Surrogate-model predictions for materials that may not exist (not first-principles results):

According to ML-r2SCAN, Zr2Ta4P2O19 in P3c1, trigonal has a hole polaron binding of 493 meV.
According to ML-r2SCAN+rVV10 and r2SCAN, Ra2ZnAs2 in Cmc21, orthorhombic has a hole polaron mass of 0.45 m_e.
According to ML-r2SCAN+rVV10 with HSE06 band edges, the marcasite-type CuSe2(010)/cubic antiperovskite Ca3PN(110) interface (remark: this method failed a lab check) has a hole barrier of -0.08 eV.
According to ML-r2SCAN+rVV10, C14H22Cu3O16Se2 in P-1, triclinic has a mean field temperature of 59 K.
At the ML-r2SCAN+rVV10 shifted to the HSE06 gap level, C20H16CaN6O10 in P-1, triclinic shows a refractive index at long wavelengths of 1.83.
At the ML-r2SCAN level, DyCd4 in Imma shows a highest plasma frequency of 4.85 eV.
At the ML-r2SCAN level, In3Ga12Au in P4/mmm, tetragonal shows a lowest plasma frequency of 6.34 eV.
At the ML-r2SCAN+U shifted to the HSE06 gap level, KAsGe2O6 in C2/c, monoclinic shows a refractive index at 589 nm of 1.80.
At the ML-r2SCAN+rVV10 shifted to the HSE06 gap level, Be(H2PO2)2 (beryllium hypophosphite) in P41212, tetragonal shows an onset of direct absorption at 1 per μm of 7.70 eV.
According to ML-r2SCAN, Ba3Rh7Cr2 in R-3m, rhombohedral has a states at Fermi level of 0.75 per eV per atom.
At the ML-r2SCAN level, Na2PaPuS4 in P2/m, monoclinic shows a states at Fermi level with spin-orbit coupling of 0.513 per eV per atom.
According to ML-r2SCAN+rVV10 shifted to the HSE06 gap, GeH16C7NO6 in Pm, monoclinic has a refractive index at long wavelengths of 1.595.
At the ML-r2SCAN and r2SCAN+rVV10 level, Cs2Th2Ga4S11 in P-3c1, trigonal shows a reflectance below the gap of 0.139.
At the ML-r2SCAN level, MnGa4Au3 in C2/m shows a density of 10.6 g/cm³.
At the ML-r2SCAN level, Hf2BN in R-3m, rhombohedral shows a highest phonon frequency of 688 cm-1.
According to ML-r2SCAN, Ge(SO3)2 in P21/c, monoclinic (at a temperature of 300 K) has a four phonon percent of heat carrying phonons scattering of 12.5.
At the ML-r2SCAN+rVV10 level, C15H20O3 in P-1 shows a distance to the next valence band of 0.039 eV.
According to ML-HSE06, Sr7CdTi6Ir2O24 in P2, monoclinic has a volume of 11.9 Å³/atom.
According to ML-r2SCAN+SOC, LaIn(BO3)2 in R-3, rhombohedral has a conduction spin splitting coefficient α of 0.0000 eV Å.
At the ML-r2SCAN level, GdMgAu in P63/mmc, hexagonal shows a magnetic moment of 0.001 μB/atom.
According to ML-r2SCAN, the (102) surface plane of GaGeTaS5 in P-1, triclinic has a filled surface states above valence top of 0.174 eV.
At the ML-r2SCANh level, Be11TlSe4S8 in P1, triclinic shows an estimated band gap with spin-orbit coupling of 1.14 eV.
According to ML-r2SCAN shifted to the HSE06 gap, KAc(SO4)2 in P-1 has a Abbe number of 79.
According to ML-r2SCAN, LiTl2InF6 in Fm-3m, cubic has a Young's modulus of 60 GPa.
According to ML-r2SCAN, ScPtAg2 in P4/nmm, tetragonal has an absorption of a small sphere in water (400 to 700 nm) of 16.9 μm²/μm³.
According to ML-r2SCAN+rVV10, Ca4TeAsH32C26N3 in Cmcm has an electron mass (along c) of 1.88 m_e.
According to ML-r2SCAN, CaOsIn5 in P4/mmm, tetragonal has a rms Fermi velocity of 6.41 ×10⁵ m/s.
At the ML-r2SCAN+U shifted to the HSE06 gap level, BiPaO4 in Imma, orthorhombic shows a birefringence at long wavelengths of 0.074.
According to ML-r2SCAN+rVV10 shifted to the HSE06 gap, Li3In2NpTe6 in P-1, triclinic has a birefringence at long wavelengths of 0.266.
At the ML-r2SCAN level, Na2CsGaF6 in P21/m shows an estimated least direct gap of 6.87 eV.
At the ML-r2SCAN+rVV10 level, ClOF3 (chlorine oxide trifluoride) in P212121, orthorhombic shows a highest longitudinal phonon frequency at gamma of 1143 cm-1.
According to ML-r2SCAN, HfRhIn in P-62c, hexagonal has a universal anisotropy index of 0.36.